Approximate values: calculated results with some random noise added.

The approximate HSE prediction for the migration barrier along [1 0 0] of Hf interstitial migration in monoclinic ZrO2 (q = +2) is about 2.16 eV.
The table lists the approximate HSE charge-state transition level (2+/0) under the CBM for a Te-for-Sb substitution complexed with H at an interstitial site in GaSb (remark: the host may rearrange around Te_Sb–H_i(0); at or just beyond a band edge in HSE06) as about 1.03 eV.
As for substitutional B on Ge or Si sites at the Si0.75Ge0.25/Si(001) interface (impurity sheet density 1.69×10¹⁴ cm⁻²) (remark: the alloy is an ordered stand-in), the partitioning energy (bulk Si0.75Ge0.25 minus bulk Si) with approximate HSE comes out at -0.2 eV.
We consider N on O's site next to Y on Zr's site in monoclinic ZrO2 (P21/c), for which the approximate HSE metastable charge-state transition level (2+/+) referenced to the VBM is 1.75 eV.
Result for Mo interstitial migration in β-Ga2O3 (q = +2, unpaired electrons: 2) (remark: In r2SCAN a form with the displaced host atom further from the guest, or the host further rearranged, lies up to 0.3 eV below the lowest compact form), approximate r²SCAN level, migration barrier along [0 1 0]: 1.19 eV.
Result for a vertical PbFI/WSi2N4 heterostructure of monolayers, approximate r2SCAN+rVV10 with HSE06 band edges level, conduction band offset of PbFI with respect to WSi2N4: -1.2 eV.
We consider vacancy-assisted diffusion of substitutional Pd on Rh sites in Rh, for which the approximate r²SCAN solute-vacancy binding energy (positive = attractive) is about 0.15 eV.
For Zr3Au on amorphous HfO2 (remark: a learned potential made the glass; doubtful), approximate r2SCAN with HSE06 band edges gives the hole Schottky barrier as 3.8 eV.
System: the interface of Ge on Si0.25Ge0.75(001) (remark: the alloy is an ordered stand-in); functional: approximate r²SCAN; valence band offset of Ge with respect to Si0.25Ge0.75: 0.4 eV.
In this work, the dopant energy at the interface relative to that in bulk In0.5Ga0.5P for the hydrogen interstitial at the interface between In0.5Al0.5P and the In0.5Ga0.5P(001) substrate (impurity sheet density 1.55×10¹⁴ cm⁻²) at the approximate HSE level is 0.0 eV.
Here the conduction band offset of LaOCl with respect to HfS2 for a vertical LaOCl/HfS2 heterostructure of monolayers is given by approximate r2SCAN+rVV10 with HSE06 band edges as 2.2 eV.
The Eb for neutral pair from neutral constituents (positive means attraction) for O on N's site next to S on N's site in wurtzite AlN (P63mc), according to approximate HSE, is 1.19 eV.
The approximate r2SCAN with HSE06 band edges hole Schottky barrier for a-Al2O3 with a largely disordered Ni3Zr metal gate (remark: a learned potential made the glass; doubtful) is 4.74 eV.
The approximate HSE number for the Eb for Fermi level at the valence band maximum (positive means attraction) of Al on Zn's site next to a vacancy of Se in zinc-blende ZnSe (F-43m) is -1.32 eV.
The approximate r²SCAN result for the charge-state transition level (2−/3−) referenced to the VBM of Al on Si's site next to a vacancy of N in beta-Si3N4 (P63/m) (remark: at or just beyond a band edge in HSE06) is 5.41 eV.
For the max. ETS over solute jumps for In migration by the vacancy mechanism in C (Fd-3m, diamond-cubic, on C's site, paired with a vacancy of C, charge -2, unpaired electrons: 1) (remark: r2SCAN's barrier changed by -0.86 eV from the smaller supercell to the larger, so it may not be converged in the cell's size), the approximate r²SCAN value is 9.88 eV.
